Neural-network predictions for real and hypothetical materials.

We ran ML-HSE06 on orthorhombic Ba₃CaTi₄O₁₂ (Imm2) and found that its ε∞ is 4.9.
When orthorhombic NaPrF₄ (Pnma) is calculated with ML-HSE06, the ε∞ is 2.2.